Estimated by a model fitted to DFT

Within ML-estimated r²SCAN+rVV10, the ZrRu(100)/HfMo2(100) interface is found to have a work of separation of 5.19 J/m².

Within ML-estimated r²SCAN+rVV10, the calcium sulfide (100)/AgLaOS(001) interface is found to have a work of separation of 1.24 J/m².

Within ML-estimated r²SCAN+rVV10, the niobium(111)/SiGe(110) interface (remark: this method failed a lab check: work of separation) is found to have a work of separation of 4.11 J/m².

the cubic gallium nitride (100)/lanthanum oxychloride (001) interface was studied in ML-estimated r²SCAN+rVV10, where its work of separation equals 0.28 J/m².

Nb(110) on OsB2(210) (ruthenium diboride structure) was studied in ML-estimated r²SCAN+rVV10 (remark: this method has passed no lab check, and failed one on pairs that react), where its work of separation equals 4.56 J/m².

Fm-3m LaTe(100) on Pm-3m Ti3AlC(100) was studied in ML-estimated r²SCAN+rVV10, where its work of separation equals 1.48 J/m².

Within ML-estimated r²SCAN+rVV10, the cuprous oxide (110)/calcium selenide (100) interface is found to have a work of separation of 1.21 J/m².

the InGaN2(010) [wurtzite (10-10)]/hexagonal gallium nitride (0001)B interface was studied in ML-estimated r²SCAN+rVV10, where its work of separation equals 2.96 J/m².

Within ML-estimated r²SCAN+rVV10, the rhodium silicide (110)/potassium sulfide (111) interface (remark: this method failed a lab check: work of separation) is found to have a work of separation of 0.58 J/m².

Within ML-estimated r²SCAN+rVV10, Pnma PtGe(101) on Fm-3m Cu(111) is found to have a work of separation of 2.83 J/m².

the Ta2GaC(0001)/Ti6O(10-10) interface was studied in ML-estimated r²SCAN+rVV10, where its work of separation equals 4.36 J/m².

the Pd4Se(100)/TbZn(110) interface was studied in ML-estimated r²SCAN+rVV10, where its work of separation equals 3.69 J/m².